Estimates from a network trained on simulations for possibly hypothetical materials:

ML-r2SCAN+rVV10 run on InN(101̄0)/tetragonal MoO₂(101) junction (remark: this method failed a lab check) finished: interfacial work of separation = 1.90 J/m2
ML-r2SCAN+rVV10 run on I4mm Pb2ZrTiO6(100) [perovskite (110)] on Fm-3m Co2MnAl(110), fit 2 (remark: this method failed a lab check) finished: interfacial work of separation = 2.15 J/m2
ML-r2SCAN+rVV10 run on MnGa(001)/KSmS₂(101̄4) junction (remark: this method failed a lab check) finished: interfacial work of separation = 1.08 J/m2
ML-r2SCAN+rVV10 run on ZrSiO₄(100)/MoP(0001) junction (remark: this method failed a lab check) finished: interfacial work of separation = 2.04 J/m2
ML-r2SCAN+rVV10 run on Pm(0001)/Re(0001) junction (remark: this method failed a lab check) finished: interfacial work of separation = 3.41 J/m2
ML-r2SCAN+rVV10 run on K₂O(111)/AlO₂H(100) junction (remark: this method failed a lab check) finished: interfacial work of separation = 0.35 J/m2
ML-r2SCAN+rVV10 run on Lu(0001)/Zr(101̄1) junction (remark: this method failed a lab check) finished: interfacial work of separation = 3.06 J/m2
ML-r2SCAN+rVV10 run on Na(100)/SrTiO₃(110) junction (remark: this method failed a lab check) finished: interfacial work of separation = 0.88 J/m2